| compound | symmetry | theory | electron effective mass along c [m0] |
|---|---|---|---|
| AsHSe2 | Pna2_1, orthorhombic | ML-r²SCAN+rVV10 | 1.02 |
| ScCaNaB3Cl15 | P2, monoclinic | ML-r²SCAN+rVV10 | 20.3 |
| Cs3K2NaAsP | Pmm2 | ML-DFT (r2SCAN) | 0.228 |
| LuRbS2 | R-3m, rhombohedral | ML-r²SCAN+rVV10 | 0.60 |
| K2Li2GeTe4 | Fmm2, orthorhombic | ML-r²SCAN+rVV10 | 0.44 |
| AlNbMoO7 | Pnma | ML-r²SCAN+rVV10 | 4.3 |
| Rb2KGeF7 | P4/mbm, tetragonal | ML-DFT (r2SCAN) | 0.59 |
| SnFr2BrCl3 | I4mm, tetragonal | ML-r²SCAN+rVV10 | 5.4 |
| GaAl2P3 | Cmc21 | ML-DFT (r2SCAN) | 0.47 |
| LaCoCdO6 | P312, trigonal | ML-r²SCAN+U | 10.2 |
| HfZnSr2O5 | Cmc2_1, orthorhombic | ML-r²SCAN+rVV10 | 0.54 |
| NaBeVO4 | Pnma | ML-DFT (r2SCAN) | 8.7 |
| ZrBeAg2O4 | Pca2_1, orthorhombic | ML-DFT (r2SCAN) | 0.52 |
| Bi2Ba2S5 | Cmce, orthorhombic | ML-r²SCAN+rVV10 | 0.39 |
| SrBeSe2O8 | R-3, rhombohedral | ML-r²SCAN+U | 0.60 |
| CuCs4I3 | Cmmm, orthorhombic | ML-r²SCAN+rVV10 | 0.47 |
| ZrMnZn2O6 | P4/mmm, tetragonal | ML-r²SCAN+U | 1.39 |
| SnCs2I5F | Cmc2_1, orthorhombic | ML-r²SCAN+rVV10 | 0.38 |
| CrNa6O5Br | Pm, monoclinic | ML-r²SCAN+U | 7.9 |
| CsAgCl5 | C2/c, monoclinic | ML-r²SCAN+rVV10 | 1.09 |
| Mo6ThRb8O24 | C2/c, monoclinic | ML-DFT (r2SCAN) | 10.8 |
| BiCaKO4 | I4mm, tetragonal | ML-DFT (r2SCAN) | 0.87 |
| ThK2Te3O12 | Pnma, orthorhombic | ML-DFT (r2SCAN) | 0.54 |
| HgAu2O4 | I41/a | ML-DFT (r2SCAN) | 1.23 |